Approximate values: calculated results with some random noise added.

If approximate DFT (r2SCAN) is used for the Se_S-Cl_S complex in molybdenite (molybdenum disulfide) (#194), the resulting lowest energy found relative to the nearest pair (charge +1, 4.77 Å apart) is -0.10 eV.
The approximate DFT (r2SCAN) functional places the lowest energy found relative to the nearest pair (charge +1, 3.85 Å apart) for the Te_Si-B_Si complex in silicon (Si) at about 0.01 eV.
In the approximate DFT (r2SCAN) description of the Zn_Al-S_N complex in aluminum nitride (AlN), the lowest energy found relative to the nearest pair (charge 0, 3.08 Å apart) is 0.42 eV.
Evaluating the lowest energy found relative to the nearest pair (charge +1, 3.73 Å apart) for the Sn_Ga-As_N complex in gallium nitride (GaN) with approximate DFT (r2SCAN) gives about -0.26 eV.
This section concerns In on Zn's site next to Na on Zn's site in wurtzite ZnO (P63mc), whose lowest energy found relative to the nearest pair (charge 0, 4.56 Å apart) in approximate DFT (r2SCAN) is about 0.08 eV.
In the approximate DFT (r2SCAN) description of Ca on Zr's site next to a vacancy of O in monoclinic ZrO2 (P21/c), the lowest energy found relative to the nearest pair (charge 0, 4.81 Å apart) is 1.0 eV.
[approximate DFT (r2SCAN)] The lowest energy found relative to the nearest pair (charge -1, 4.5 Å apart) for the Zn_Ga-Sc_Ga complex in gallium nitride (GaN) is -0.08 eV.
Checked the approximate DFT (r2SCAN) lowest energy found relative to the nearest pair (charge +1, 4.52 Å apart) for the Si_Ga-N_P complex in gallium phosphide (GaP) and got about -0.22 eV.
For reference, the approximate DFT (r2SCAN) lowest energy found relative to the nearest pair (charge +2, 4.76 Å apart) for the Ta_Sn-Sb_Sn complex in cassiterite (tin dioxide) is -0.1 eV.
The approximate DFT (r2SCAN) lowest energy found relative to the nearest pair (charge +2, 4.54 Å apart) for the Sn_Ga-O_N complex in gallium nitride (GaN) is -0.40 eV.
Density functional theory with approximate DFT (r2SCAN) puts the lowest energy found relative to the nearest pair (charge 0, 4.75 Å apart) for F on O's site next to Y on Hf's site in HfO2 (Pca21) at 0.2 eV.
For the Zr_In-F_O complex in bixbyite indium oxide (#206), the approximate DFT (r2SCAN) lowest energy found relative to the nearest pair (charge +2, 4.78 Å apart) is -0.02 eV.
What does approximate DFT (r2SCAN) give for the lowest energy found relative to the nearest pair (charge -1, 4.65 Å apart) of the Ti_Hf-B_Si complex in hafnon (hafnium silicate)? 0.2 eV.
Approximate DFT (r2SCAN) | the Zn_Ga-O_N complex in gallium nitride (GaN) | lowest energy found relative to the nearest pair (charge 0, 3.74 Å apart) | about 0.4 eV
Entry for the C_N-C_Ga complex in gallium nitride (GaN): approximate DFT (r2SCAN) lowest energy found relative to the nearest pair (charge 0, 4.54 Å apart) = about 1.10 eV.
Applied to the F_O-C_O complex in m-hafnium oxide, approximate DFT (r2SCAN) gives the lowest energy found relative to the nearest pair (charge -1, 4.61 Å apart) as 0.52 eV.
Next is the V_O-Ca_Zr complex in monoclinic zirconia (#14), where approximate DFT (r2SCAN) puts the lowest energy found relative to the nearest pair (charge 0, 3.96 Å apart) at about 0.7 eV.
